Approximate values from a learned model (not simulated directly):

[ML-DD-RSH-CAM] TiGe₂O₆ (C2/c), point defect Al(Ti) (remark: further charges may be stable): transition level above valence band (+1/0) = 2.1 eV
[ML-r2SCAN with HSE06 band edges] SrZr₂F₁₀ (P31m), point defect V(F) (remark: further charges may be stable): transition level above valence band (+1/0) = 7.3 eV
[ML-r2SCAN with HSE06 band edges] Mg₇Be₁₆N₁₅ (C2/m), point defect O(N) (remark: further charges may be stable): transition level above valence band (+1/0) = 2.5 eV
[ML-r2SCAN with HSE06 band edges] GaAlAs₂ (I4̄2d), point defect As(Ga) (remark: further charges may be stable): transition level above valence band (+1/0) = 0.9 eV
[ML-HSE] tungsten sulfide selenide (P3̄m1), point defect Hᵢ (remark: further charges may be stable): transition level above valence band (+1/0) = 1.1 eV
[ML-r2SCAN with HSE06 band edges] antimony orthophosphate (P2₁/m), point defect V(O) (remark: further charges may be stable): transition level above valence band (+1/0) = 1.8 eV
[ML-HSE] InO₂ (P6₃/mmc), point defect F(O) (remark: further charges may be stable): transition level above valence band (+1/0) = 1.9 eV
[ML-HSE] strontium fluoride chloride (P4/nmm), point defect Gd(Sr) (remark: further charges may be stable; 4f levels left out): transition level above valence band (+1/0) = 6.9 eV
[ML-DD-RSH-CAM] scandium orthovanadate (P2/c), vanadium self-interstitial (remark: further charges may be stable): transition level above valence band (+1/0) = 2.6 eV
[ML-r2SCAN+rVV10 with HSE06 band edges] magnesium aluminium oxide (R3̄), point defect Br(O) (remark: further charges may be stable): transition level above valence band (+1/0) = 5.4 eV
[ML-HSE] MgScInTe₃ (Cmcm), point defect F(Te) (remark: further charges may be stable): transition level above valence band (+1/0) = 1.1 eV
[ML-r2SCAN with HSE06 band edges] carborundum (F4̄3m), point defect Liᵢ (remark: further charges may be stable): transition level above valence band (+1/0) = 2.2 eV